Machine-learning estimates, not calculations

{"compound": "wurtzite GaN", "system": "Ta occupying one Ga site with an extra Be atom between lattice sites as its nearest neighbour", "method": "ML-estimated HSE06", "neutral binding energy [eV]": 0.79}
{"compound": "germanium", "system": "Co on Ge's site next to Zn on Ge's site", "method": "estimated HSE06", "remark": "shallow levels aren't counted", "energy of the 0/-1 transition below the conduction band bottom [eV]": 0.67}
{"compound": "cubic Sc2O3", "system": "copper atom at an interstitial site beside substitutional fluorine on the oxygen sublattice", "method": "ML-predicted HSE06", "defect-pair binding energy for F_O(+1) + Cu_i(-1) → F_O–Cu_i(0) [eV]": 0.92}
{"compound": "bcc W", "system": "Cl on the W site paired with a W vacancy", "method": "ML-r2SCAN", "migration barrier [eV]": 1.85}
{"compound": "CdTe", "system": "Nb in interstitial configuration [+3], zinc-blende", "method": "surrogate r2SCAN", "migration barrier [eV]": 1.17}
{"compound": "alpha-Al2O3", "space_group": "R-3c", "system": "F on the O sublattice next to the Ca-on-Al substitution", "method": "ML-estimated HSE06", "remark": "shallow levels aren't counted", "energy of the +2/+1 transition below the conduction band bottom [eV]": 7.84}
{"compound": "zinc-blende ZnSe", "system": "In_Zn–V_Zn pair [-1]", "method": "ML-predicted r2SCAN", "diffusion barrier [eV]": 1.58}
{"compound": "ZrO2", "system": "interstitial Ba, q = +2, monoclinic", "method": "ML-r2SCAN", "migration barrier [eV]": 2.04}
{"compound": "monoclinic HfO2", "space_group": "P21/c", "system": "substitutional Mg on the Hf sublattice next to Na on the Hf site", "method": "ML-estimated HSE06", "remark": "shallow levels aren't counted", "transition level above valence band (-1/-3) [eV]": 1.64}
{"compound": "romarchite (SnO)", "system": "Hf at a site normally held by Sn and one F atom in place of a host O atom on neighbouring sites", "method": "ML-predicted HSE06", "binding energy when E_F lies at the conduction band's bottom [eV]": 0}
{"compound": "SiC", "space_group": "F-43m", "system": "+1 state of the interstitial F atom, 3C", "method": "ML-r2SCAN", "migration energy [eV]": 2.6}
{"compound": "α-CaF2", "system": "nearest-neighbor pair of interstitial Na and a Ga_Ca substitution", "method": "ML-HSE06", "energy gain upon Ga_Ca(-1) + Na_i(-1) → Ga_Ca–Na_i(-2) [eV]": 1.99}
{"compound": "silicon", "system": "copper interstitial beside interstitial cobalt", "method": "ML-predicted HSE06", "binding energy evaluated at the conduction band's bottom [eV]": 0.64}
{"compound": "Ga2O3", "system": "Sr_Ga bound to a nearest-neighbour Ga vacancy [-4], β-phase", "method": "ML-predicted r2SCAN", "migration barrier [eV]": 2.42}
{"compound": "Si2N2O", "space_group": "Cmc21", "system": "S_N-Sr_Si pair", "method": "ML-predicted HSE06", "pair binding energy for a Fermi level at the conduction band's bottom [eV]": -0.26}
{"compound": "Hf0.5Zr0.5O2 in hafnia's polar orthorhombic form, with Hf and Zr in alternate (001) planes", "system": "Ge on Hf's site next to Se on O's site", "method": "ML-HSE06", "binding energy (positive if they attract) (between neutral defects) [eV]": 1.27}
{"compound": "beta-Si3N4", "system": "Ca on Si's site next to Zr on Si's site", "method": "ML-estimated HSE06", "binding energy (Fermi level at the valence band's top) [eV]": 0.44}
{"compound": "zinc-blende ZnS", "system": "Sn(i), q = 0", "method": "ML-estimated HSE06", "energy barrier for diffusion (excluding formation) [eV]": 0.73}
{"compound": "HfSiO4", "space_group": "I41/amd", "system": "Ta_Si-Zn_Hf pair", "method": "ML-estimated HSE06", "remark": "shallow levels aren't counted", "energy of the -2/-3 transition above the valence band top [eV]": 6.57}
{"compound": "BeO", "system": "P interstitial, q = +3, wurtzite", "method": "estimated r2SCAN", "migration barrier [eV]": 2.3}
{"compound": "2H-MoS2", "system": "complex of C at a S site and Mn on the Mo site", "method": "estimated HSE06", "binding energy of the neutral pair [eV]": 0.52}
{"compound": "zincite (ZnO)", "system": "single Fe interstitial in the first coordination shell of one Be atom in place of a host Zn atom", "method": "ML-predicted HSE06", "remark": "shallow levels aren't counted", "+2/+1 level relative to the VBM [eV]": 1.53}
{"compound": "Y3Al5O12", "space_group": "Ia-3d", "system": "-1 state of mobile interstitial As, garnet", "method": "surrogate r2SCAN", "long-range migration barrier [eV]": 0.72}
{"compound": "hexagonal La2O3", "system": "tin in place of one lanthanum atom beside aluminum at a lanthanum site", "method": "ML-estimated HSE06", "binding energy (Fermi level at mid-gap) [eV]": 0.29}
{"compound": "rhombohedral LaAlO3", "system": "lithium at a lanthanum site next to a vacant lanthanum site", "method": "estimated HSE06", "remark": "shallow levels aren't counted", "transition level above valence band (-3/-4) [eV]": 1.39}
{"compound": "anatase TiO2", "system": "W_Ti-W_Ti pair", "method": "ML-HSE06", "binding energy for E_F pinned at the host's own trapped hole's level [eV]": -0.15}
{"compound": "Cu2O", "system": "+3 state of Sb(i), cuprite", "method": "ML-r2SCAN", "migration barrier [eV]": 0.8}
{"compound": "bixbyite In2O3", "system": "W at an In site beside a Ti atom occupying an In site", "method": "ML-estimated HSE06", "remark": "shallow levels aren't counted", "thermodynamic charge transition level (+4/+3) from the valence band [eV]": 2.37}
{"compound": "bulk hexagonal BN", "system": "one K atom in an interstitial position as a nearest neighbour of a vacancy on the N sublattice", "method": "estimated HSE06", "remark": "shallow levels aren't counted", "thermodynamic 0/-1 level above the valence band [eV]": 5.42}
{"compound": "rutile GeO2", "system": "complex of substitutional C on the O sublattice and a Mn atom at an interstitial site", "method": "surrogate HSE06", "remark": "shallow levels aren't counted", "thermodynamic +1/0 level above the valence band [eV]": 2.71}
{"compound": "bulk 2H-WS2", "system": "Ga_S-Sr_W complex", "method": "ML-estimated HSE06", "defect-pair binding energy for Ga_S(0) + Sr_W(-1) → Ga_S–Sr_W(-1) [eV]": 1.13}
{"compound": "wurtzite AlN", "system": "Mo on Al's site next to S on N's site", "method": "estimated HSE06", "remark": "shallow levels aren't counted", "transition level above valence band (-1/-2) [eV]": 5.43}